Si0.5Zr0.5Te1.71N0.19/Ge insulator-semiconductor interface by ML-r2SCAN with hybrid band edges (remark: a learned potential made the glass; this method failed a lab check) => electron injection barrier 1.41 eV
Sc0.7Sm0.3O0.91N0.39/4H-SiC insulator-semiconductor interface by ML-r2SCAN with hybrid band edges (remark: a learned potential made the glass; this method failed a lab check; 4f levels left out) => electron injection barrier -0.02 eV
Ta0.7B0.3O2.2/Si insulator-semiconductor interface by ML-r2SCAN with hybrid band edges (remark: a learned potential made the glass; this method failed a lab check) => electron injection barrier 0.72 eV
Nb0.7Si0.3O2.35/Ge insulator-semiconductor interface by ML-r2SCAN with hybrid band edges (remark: a learned potential made the glass; this method failed a lab check) => electron injection barrier 1.29 eV
Zn0.6Ho0.4O1.2/MoS2 monolayer insulator-semiconductor interface by ML-r2SCAN with hybrid band edges (remark: a learned potential made the glass; this method failed a lab check; 4f levels left out) => electron injection barrier 1.73 eV
Hf0.4Si0.6O2/InAs insulator-semiconductor interface by ML-r2SCAN with hybrid band edges (remark: a learned potential made the glass; this method failed a lab check) => electron injection barrier 4.45 eV
Y0.8Nb0.2O1.7/4H-SiC insulator-semiconductor interface by ML-r2SCAN with hybrid band edges (remark: a learned potential made the glass; this method failed a lab check) => electron injection barrier -0.17 eV
Si0.6Hf0.4O1.71N0.19/GaN insulator-semiconductor interface by ML-r2SCAN with hybrid band edges (remark: a learned potential made the glass; this method failed a lab check) => electron injection barrier 2.93 eV
amorphous Hf0.8Nb0.2O1.8N0.2 on GaN by ML-r2SCAN with hybrid band edges (remark: a learned potential made the glass; this method failed a lab check) => electron injection barrier 1.06 eV
Sr2Lu2O5/4H-SiC insulator-semiconductor interface by ML-r2SCAN with hybrid band edges (remark: a learned potential made the glass; this method failed a lab check) => electron injection barrier -0.32 eV
Hf0.6Ga0.4O1.8/InP insulator-semiconductor interface by ML-r2SCAN with hybrid band edges (remark: a learned potential made the glass; this method failed a lab check) => electron injection barrier 2.10 eV
amorphous Si0.8Mg0.2O1.6Br0.4 on AlGaAs2 by ML-r2SCAN with hybrid band edges (remark: a learned potential made the glass; this method failed a lab check) => electron injection barrier 2.23 eV
Ta0.7Lu0.3O2.2/4H-SiC insulator-semiconductor interface by ML-r2SCAN with hybrid band edges (remark: a learned potential made the glass; this method failed a lab check) => electron injection barrier 0.36 eV
Ti0.9Mg0.1O1.9/4H-SiC insulator-semiconductor interface by ML-r2SCAN with hybrid band edges (remark: a learned potential made the glass; this method failed a lab check) => electron injection barrier -0.39 eV
Ga0.9Ba0.1O1.05N0.26/GaN insulator-semiconductor interface by ML-r2SCAN with hybrid band edges (remark: a learned potential made the glass; this method failed a lab check) => electron injection barrier 0.44 eV
Nb0.8Ti0.2O2.4/GaN insulator-semiconductor interface by ML-r2SCAN with hybrid band edges (remark: a learned potential made the glass; this method failed a lab check) => electron injection barrier 0.76 eV
amorphous Ga0.9Si0.1O1.33N0.15 on GaN by ML-r2SCAN with hybrid band edges (remark: a learned potential made the glass; this method failed a lab check) => electron injection barrier 0.62 eV
TiN0.36O1.45/SiGe insulator-semiconductor interface by ML-r2SCAN with hybrid band edges (remark: a learned potential made the glass; this method failed a lab check) => electron injection barrier 0.21 eV
NdScO3/WS2 monolayer insulator-semiconductor interface by ML-r2SCAN with hybrid band edges (remark: a learned potential made the glass; this method failed a lab check; 4f levels left out) => electron injection barrier 3.12 eV
Mg0.7Ho0.3O1.15/4H-SiC insulator-semiconductor interface by ML-r2SCAN with hybrid band edges (remark: a learned potential made the glass; this method failed a lab check; 4f levels left out) => electron injection barrier -0.11 eV
Bi0.6Sc0.4O1.5/4H-SiC insulator-semiconductor interface by ML-r2SCAN with hybrid band edges (remark: a learned potential made the glass; this method failed a lab check) => electron injection barrier -0.54 eV
Si0.6Zn0.4O1.6/3C-SiC insulator-semiconductor interface by ML-r2SCAN with hybrid band edges (remark: a learned potential made the glass; this method failed a lab check) => electron injection barrier 2.14 eV
Zr0.4Si0.6O2/4H-SiC insulator-semiconductor interface by ML-r2SCAN with hybrid band edges (remark: a learned potential made the glass; this method failed a lab check) => electron injection barrier 1.72 eV
Zr0.8Y0.2O1.9/Si3Ge insulator-semiconductor interface by ML-r2SCAN with hybrid band edges (remark: a learned potential made the glass; this method failed a lab check) => electron injection barrier 1.49 eV
Si0.8P0.2O2.1/InGaSb2 insulator-semiconductor interface by ML-r2SCAN with hybrid band edges (remark: a learned potential made the glass; this method failed a lab check) => electron injection barrier 4.46 eV
Nb0.7Er0.3O2.2/MoSe2 monolayer insulator-semiconductor interface by ML-r2SCAN with hybrid band edges (remark: a learned potential made the glass; this method failed a lab check; 4f levels left out) => electron injection barrier 0.50 eV
P0.7Mg0.3O2.05/Ge insulator-semiconductor interface by ML-r2SCAN with hybrid band edges (remark: a learned potential made the glass; this method failed a lab check) => electron injection barrier 4.58 eV
Y0.6Sr0.4O0.79N0.34/GaN insulator-semiconductor interface by ML-r2SCAN with hybrid band edges (remark: a learned potential made the glass; this method failed a lab check) => electron injection barrier 0.57 eV
amorphous Y0.9Al0.1O1.5 on Si by ML-r2SCAN with hybrid band edges (remark: a learned potential made the glass; this method failed a lab check) => electron injection barrier 1.74 eV
Be0.7Bi0.3O1.15/GaN insulator-semiconductor interface by ML-r2SCAN with hybrid band edges (remark: a learned potential made the glass; this method failed a lab check) => electron injection barrier 0.97 eV
Ti0.8Ga0.2O1.9/WS2 monolayer insulator-semiconductor interface by ML-r2SCAN with hybrid band edges (remark: a learned potential made the glass; this method failed a lab check) => electron injection barrier 0.17 eV
amorphous Al0.7Si0.3O1.65 on Si by ML-r2SCAN with hybrid band edges (remark: a learned potential made the glass; this method failed a lab check) => electron injection barrier 1.86 eV